Calculated results with some random noise added

## rutile tin(IV) oxide, diffusion of interstitial Na, q=+1
approximate r2SCAN meta-GGA results
migration barrier (along [0 0 1]): 0.42 eV

## ZrSiO4 (I41/amd), Ti migration by the interstitial mechanism, zircon-type, charge +4
approximate r2SCAN meta-GGA results
remark: In r2SCAN a form with the displaced host atom further from the guest, or the host further rearranged, lies up to 0.6 eV below the lowest compact form
migration barrier (along [0 0 1]): 0.59 eV

## ZnS (F-43m), Cl migration by the vacancy mechanism, zinc-blende, on S's site, paired with a vacancy of S, charge +1
approximate HSE06 hybrid DFT results
migration barrier (in all three dimensions): 2.76 eV

## YF3 (Pnma), Be migration by the interstitial mechanism, orthorhombic, charge +2
approximate HSE06 hybrid DFT results
migration barrier (along [0 1 0]): 0.82 eV

## rhombohedral yttrium oxide fluoride, diffusion of interstitial Hf, q=+2, unpaired electrons: 2
approximate r2SCAN meta-GGA results
remark: If the spin changes on the way, to 0 unpaired electrons, the barrier in r2SCAN could be as low as 3.91 eV
migration barrier (within the (0 0 1) plane): 3.83 eV

## bixbyite yttrium sesquioxide, diffusion of interstitial Li, q=+1
approximate HSE06 hybrid DFT results
migration barrier (in all three dimensions): 0.39 eV

## zinc-blende cadmium(II) telluride, vacancy-assisted diffusion of substitutional In on Cd sites, q=-1
approximate HSE06 hybrid DFT results
migration barrier (in all three dimensions): 1.76 eV

## wurtzite aluminium nitride, diffusion of interstitial Ru, q=+1, unpaired electrons: 1
approximate HSE06 hybrid DFT results
remark: r2SCAN's barrier changed by +0.38 eV from the smaller supercell to the larger, so it may not be converged in the cell's size; The lowest form's or the saddle's largest moves, in the smaller cell and then in HSE06, add up to over 0.8 Å, so HSE06's value is less sure
migration barrier (within the (0 0 1) plane): 1.59 eV

## zinc-blende ZnSe, diffusion of interstitial Mn, q=+2, unpaired electrons: 5
approximate r2SCAN meta-GGA results
migration barrier (in all three dimensions): 0.22 eV

## rhombohedral lithium metatantalate, vacancy-assisted diffusion of substitutional Cl on O sites, q=+3
approximate r2SCAN meta-GGA results
remark: The guest and the vacancy have formal charges of one sign, so they may repel, and be kept together only by the definition
migration barrier (within the (0 0 1) plane): 0.89 eV

## GaSb (F-43m), Sn migration by the interstitial mechanism, zinc-blende, charge +2
approximate r2SCAN meta-GGA results
migration barrier (in all three dimensions): 1.36 eV

## ordered zinc-blende In0.5Ga0.5As, vacancy-assisted diffusion of substitutional Te on As sites, q=+2
approximate r2SCAN meta-GGA results
remark: The guest and the vacancy have formal charges of one sign, so they may repel, and be kept together only by the definition; In r2SCAN, at the highest saddle, a mostly filled level lies 0.22 eV above the host's conduction edge, so with that method's gap the defect may not hold this charge there
migration barrier (within the (0 0 1) plane): 2.35 eV